Estimates for ideal, clean interfaces

[ML-predicted r²SCAN+rVV10] Ru(101̄0) on a Ca₂V₂O₇(001) substrate (remark: this method failed a lab check: work of separation): work of separation = 1.4 J m⁻²